Surrogate-model predictions for possibly hypothetical materials (not simulated directly).

Calculations on the MgS0.9375Se0.0625–In0.25Al0.75As heterointerface, (001) orientation, at the in-plane lattice constant of Al0.5Ga0.5As0.25Sb0.75 with ML-HSE06 with spin–orbit coupling (remark: this method failed a lab check) yield a barrier height for holes going from the first layer to the second layer of -1.9 eV. With ML-r2SCAN with HSE06 band edges, we obtain for TiSb on AlP(110) (remark: this method failed a lab check) a Schottky barrier height for electrons of 0.6 eV. Calculations on TiAl on AlN(000-1) with ML-r2SCAN meta-GGA yield an interfacial energy of 1.7 J m⁻². Calculations on amorphous SiO2/HfO2 with an oxide layer of 50% Ge and 50% Sr with ML-r2SCAN meta-GGA (remark: a learned potential made the glass; this method failed a lab check; the HfO2 is largely crystalline) yield a threshold voltage shift ΔVth of -0.63 V. Calculations on amorphous Te-Ge-As (16 at.% Ge and 15 at.% As, balance Te) with an ML model of a learned potential yield a mass density of 5.3 g/cm3. With ML-r2SCAN+U, we obtain for RuW7Si16O48 [C2] a formation energy from the elements of -2.6 eV atom⁻¹. With ML-r2SCAN meta-GGA, we obtain for VRhPtZn [P4mm] an intraband plasma frequency of 4.0 eV. With ML-r2SCAN+rVV10, we obtain for InSnW10Se6 [I4/mcm] a shear modulus of 36 GPa.